{"formula": "Ba3AuRuNdO9", "sg": "No. 186", "xc": "ML-r²SCAN and HSE06", "ε∞": 5.01}
{"formula": "La2GeCl2", "sg": "No. 166", "xc": "ML-r²SCAN and r²SCAN+rVV10", "ε∞": 9.8}
{"formula": "CaY2S4", "sg": "No. 62", "xc": "ML-DFT-r2SCAN", "ε∞": 5.57}
{"formula": "GaTa7O19", "sg": "No. 188", "xc": "ML-DFT-r2SCAN", "ε∞": 5.00}